{"formula": "Gd3TiSe2", "sg": "I4/mmm", "xc": "ML-r²SCAN+rVV10", "K_0 [GPa]": 71}
{"formula": "Pd (100)/single-layer Bi2Se3 junction", "xc": "ML-r²SCAN+rVV10", "unrelaxed work of separation W_sep [J/m^2]": 2.35}
{"formula": "Ba3SiO5 (001) [I4/mcm] contacted by PtSi (101) [Pnma]", "xc": "ML-r²SCAN+rVV10 with HSE06 band edges", "remark": "this method failed a lab check", "n-type Schottky barrier [eV]": 3.27}
{"formula": "rhombohedral Y3Ag4AsS8", "sg": "R-3m, no. 166", "case": "strontium-for-silver substitution", "xc": "ML-DD-RSH-CAM", "remark": "further charges may be stable", "(+/0) donor level above the valence band [eV]": 1.53}